Estimates, from a fitted model

compound | ML-estimated longitudinal speed of sound [km/s]
PtSe1.96S0.04 = 3.11
Ti3PbON = 5.5
Pt0.06Cu0.94 = 4.66
F2 = 2.49
InHS2 = 3.72
ScGeTe3 = 3.03
F3LiSr = 5.7
Sr3Mg2CdAs2P2 = 4.71
Ge6Cl10O7 = 3.09
ErV6Ge6 = 6.1